Machine-learning estimates, not calculations

[ML-estimated HSE06] HfZrO4 (space group #7), Va(O)-Te(O), chemically ordered alloy: complex binding energy for (Te(O)–Va(O))′′ from Te(O)^× + Va(O)′′ (energy cost of separating the pair) = 1.18 eV
[estimated HSE06] monoclinic HfO2 (space group P21/c), In on Hf's site next to interstitial Co: complex binding energy for Fermi level at the conduction band minimum (energy cost of separating the pair) = 0.21 eV
[ML-predicted HSE06] theta-Al2O3 (space group C2/m), B on Al's site next to Na on Al's site: complex binding energy for (B(Al)–Na(Al))^•• from B(Al)^• + Na(Al)^• (energy cost of separating the pair) = 0.63 eV
[surrogate HSE06] 2H-MoS2 (space group P63/mmc), Re on Mo's site next to Ta on Mo's site (remark: shallow levels aren't counted): acceptor ionization energy (1-/0) = 1.42 eV
[ML-HSE06] rutile GeO2 (space group #136), Nb(Ge)-As(Ge): complex binding energy for (As(Ge)–Nb(Ge))^•• from As(Ge)^• + Nb(Ge)^• (energy cost of separating the pair) = -0.23 eV
[surrogate HSE06] wurtzite AlN, Co(i)-Fe(Al) (remark: shallow levels aren't counted): charge-state transition level (2-/1-) referenced to the VBM = 5.53 eV
[ML-estimated HSE06] 4H-SiC, Cl(C)-Al(Si) (remark: shallow levels aren't counted): acceptor ionization energy (1-/0) = 2.94 eV
[surrogate HSE06] hexagonal La2O3 (space group #164), Va(La)-As(O): complex binding energy for neutral pair from neutral constituents (energy cost of separating the pair) = 6.15 eV
[estimated HSE06] ZB InP, O(i)-Zn(In): complex binding energy for Fermi level in the middle of the gap (energy cost of separating the pair) = 0.12 eV
[ML-predicted HSE06] h-BN (space group #194), Nb(B)-Ga(B): complex binding energy for (Ga(B)–Nb(B))^× from Ga(B)^× + Nb(B)^× (energy cost of separating the pair) = 0.54 eV
[estimated HSE06] ordered crystalline InGaZnO4 (space group #10), Ti diffusing interstitially, +1 charge state: migration barrier = 1.04 eV
[ML-predicted r2SCAN] rocksalt MgO (space group #225), Va(Mg)-mediated La(Mg) diffusion, -1 charge state: migration barrier = 2.87 eV